Predictions of a model fitted to DFT:

(061)-oriented CaOsO₄ surface in Cmcm / ML-r2SCAN / surface energy: 0.63 J/m²